Predictions of a model fitted to DFT for known or invented materials

Calculations on La2Y4RhAu3 (Cmcm) with ML-r2SCAN yield an absorption of a small sphere in water (400 to 700 nm) of 24.6 μm²/μm³.